Estimates for ideal, clean interfaces

Ir(110) (Fm-3m) covered by Pt2Si(112) (I4/mmm) by estimated r2SCAN+rVV10 => ideal work of separation (W_sep) 3.91 J/m^2
MoC(10−11) with a Ga(010) overlayer by estimated r2SCAN+rVV10 (remark: this method has passed no lab check, and failed one on pairs that react) => separation work 2.85 J/m^2
ScNiBi(110) (F-43m) covered by YPt2(110) (Fd-3m) by estimated r2SCAN+rVV10 (remark: this method failed a lab check: work of separation) => ideal work of separation (W_sep) 2.61 J/m^2
FeF2(110) (P42/mnm) covered by Pt2Ge3(201) (Pnma) by estimated r2SCAN+rVV10 (remark: this method failed a lab check: work of separation) => ideal work of separation (W_sep) 0.97 J/m^2